Output of a DFT surrogate for known or invented materials.

Task: estimate the ML-r2SCAN+rVV10 with HSE06 band edges result for the Co(10-10)/1L PtS2 contact (remark: this method failed a lab check).
Answer: E_c − E_F at the interface 1.31 eV

Task: estimate the ML-r2SCAN+rVV10 with HSE06 band edges result for monolayer α-In2Se3 (octahedral In down) on Ag(110) (remark: this method failed a lab check).
Answer: E_c − E_F at the interface -0.57 eV

Task: estimate the ML-r2SCAN+rVV10 with HSE06 band edges result for the AuAl2(111)/1L arsenene contact (remark: this method failed a lab check).
Answer: E_c − E_F at the interface 0.64 eV

Task: estimate the ML-r2SCAN+rVV10 with HSE06 band edges result for the VN(100)/1L HfS2 contact (remark: this method failed a lab check).
Answer: E_c − E_F at the interface 0.26 eV

Task: estimate the ML-r2SCAN+rVV10 with HSE06 band edges result for the Pd(100)/1L MoS2 contact (remark: this method failed a lab check).
Answer: E_c − E_F at the interface 0.94 eV

Q: What does ML-r2SCAN+rVV10 with HSE06 band edges give for monolayer GaSe on Ca2N (remark: this method failed a lab check)?
A: The E_c − E_F at the interface is 0.59 eV.

Q: What does ML-r2SCAN+rVV10 with HSE06 band edges give for the Ru(0001)/1L WSe2 contact (remark: this method failed a lab check)?
A: The E_c − E_F at the interface is 0.84 eV.

Task: estimate the ML-r2SCAN+rVV10 with HSE06 band edges result for the CoSi2(111)/1L WSSe (Se side down) contact (remark: this method failed a lab check).
Answer: E_c − E_F at the interface 1.68 eV

Task: estimate the ML-r2SCAN+rVV10 with HSE06 band edges result for the Os(0001)/1L ZrSe2 contact (remark: this method failed a lab check).
Answer: E_c − E_F at the interface 0.39 eV

Q: What does ML-r2SCAN+rVV10 with HSE06 band edges give for monolayer SnS on NbS2 (remark: this method failed a lab check)?
A: The E_c − E_F at the interface is 1.88 eV.

Q: What does ML-r2SCAN+rVV10 with HSE06 band edges give for the Cu(100)/1L PtS2 contact (remark: this method failed a lab check)?
A: The E_c − E_F at the interface is 1.03 eV.

Q: What does ML-r2SCAN+rVV10 with HSE06 band edges give for monolayer GaTe on Hf(10-10) (remark: this method failed a lab check)?
A: The E_c − E_F at the interface is 1.20 eV.

Task: estimate the ML-r2SCAN+rVV10 with HSE06 band edges result for the Ni(111)/1L Sb2Te3 contact (remark: this method failed a lab check).
Answer: E_c − E_F at the interface -0.26 eV

Q: What does ML-r2SCAN+rVV10 with HSE06 band edges give for the TiC(100)/1L Bi2Se3 contact (remark: this method failed a lab check)?
A: The E_c − E_F at the interface is -0.68 eV.

Q: What does ML-r2SCAN+rVV10 with HSE06 band edges give for the Ir(111)/1L SnSe contact (remark: this method failed a lab check)?
A: The E_c − E_F at the interface is 0.77 eV.

Q: What does ML-r2SCAN+rVV10 with HSE06 band edges give for the CoSi2(111)/1L MoSSe (Se side down) contact (remark: this method failed a lab check)?
A: The E_c − E_F at the interface is 1.41 eV.